{"formula": "amorphous SiO2/HfO2 gate stack with 50% Lu–50% W oxide dipole layer", "xc": "ML-r2SCAN", "remark": "a learned potential made the glass; this method failed a lab check; the HfO2 is largely crystalline", "Vth change [V]": -0.10}
{"formula": "amorphous SiO2/HfO2 gate stack with 75% Na–25% C oxide dipole layer", "xc": "ML-r2SCAN", "remark": "a learned potential made the glass; this method failed a lab check; the HfO2 is largely crystalline", "Vth change [V]": -1.44}
{"formula": "amorphous SiO2/HfO2 gate stack with 50% Nb–50% Tb oxide dipole layer", "xc": "ML-r2SCAN", "remark": "a learned potential made the glass; this method failed a lab check; the HfO2 is largely crystalline", "Vth change [V]": -0.19}
{"formula": "amorphous SiO2/HfO2 gate stack with 50% Ge–50% Mo oxide dipole layer", "xc": "ML-r2SCAN", "remark": "a learned potential made the glass; this method failed a lab check; the HfO2 is largely crystalline", "Vth change [V]": -0.19}
{"formula": "amorphous SiO2/HfO2 gate stack with 75% B–25% Ta oxide dipole layer", "xc": "ML-r2SCAN", "remark": "a learned potential made the glass; this method failed a lab check; the HfO2 is largely crystalline", "Vth change [V]": -0.22}
{"formula": "amorphous SiO2/HfO2 with an oxide layer of 50% La and 50% Hg", "xc": "ML-r2SCAN", "remark": "a learned potential made the glass; this method failed a lab check; the HfO2 is largely crystalline", "Vth change [V]": -0.76}
{"formula": "amorphous SiO2/HfO2 gate stack with 50% Ac–50% Sn oxide dipole layer", "xc": "ML-r2SCAN", "remark": "a learned potential made the glass; this method failed a lab check; the HfO2 is largely crystalline", "Vth change [V]": -0.40}
{"formula": "amorphous SiO2/HfO2 gate stack with 75% Y–25% W oxide dipole layer", "xc": "ML-r2SCAN", "remark": "a learned potential made the glass; this method failed a lab check; the HfO2 is largely crystalline", "Vth change [V]": -0.30}
{"formula": "amorphous SiO2/HfO2 gate stack with 75% Sr–25% Mg oxide dipole layer", "xc": "ML-r2SCAN", "remark": "a learned potential made the glass; this method failed a lab check; the HfO2 is largely crystalline", "Vth change [V]": -1.01}
{"formula": "amorphous SiO2/HfO2 gate stack with 75% In–25% Li oxide dipole layer", "xc": "ML-r2SCAN", "remark": "a learned potential made the glass; this method failed a lab check; the HfO2 is largely crystalline", "Vth change [V]": -0.42}
{"formula": "amorphous SiO2/HfO2 gate stack with 75% Ag–25% Lu oxide dipole layer", "xc": "ML-r2SCAN", "remark": "a learned potential made the glass; this method failed a lab check; the HfO2 is largely crystalline", "Vth change [V]": -0.87}
{"formula": "amorphous SiO2/HfO2 gate stack with 50% Ac–50% Ca oxide dipole layer", "xc": "ML-r2SCAN", "remark": "a learned potential made the glass; this method failed a lab check; the HfO2 is largely crystalline", "Vth change [V]": -0.77}
{"formula": "amorphous SiO2/HfO2 with an oxide layer of 50% B and 50% Sm", "xc": "ML-r2SCAN", "remark": "a learned potential made the glass; this method failed a lab check; the HfO2 is largely crystalline", "Vth change [V]": -0.34}
{"formula": "amorphous SiO2/HfO2 gate stack with 75% Lu–25% P oxide dipole layer", "xc": "ML-r2SCAN", "remark": "a learned potential made the glass; this method failed a lab check; the HfO2 is largely crystalline", "Vth change [V]": -0.25}
{"formula": "amorphous SiO2/HfO2 gate stack with 75% Al–25% Mg oxide dipole layer", "xc": "ML-r2SCAN", "remark": "a learned potential made the glass; this method failed a lab check; the HfO2 is largely crystalline", "Vth change [V]": 0.01}
{"formula": "amorphous SiO2/HfO2 gate stack with 75% Sn–25% Eu oxide dipole layer", "xc": "ML-r2SCAN", "remark": "a learned potential made the glass; this method failed a lab check; the HfO2 is largely crystalline", "Vth change [V]": -0.12}